# Properties predicted by machine learning for materials that may not exist (not calculations)

amorphous B₀.₆₅₃C₀.₀₅₃N₀.₂₉₅:H (5 at.% H, 2.951 g/cm3)
functional: ML-r2SCAN+rVV10
remark: a learned potential made the glass
formation energy: -0.32 eV/atom

amorphous Si89Ti11 oxide
functional: ML-r2SCAN+rVV10
remark: a learned potential made the glass
formation energy: -3.00 eV/atom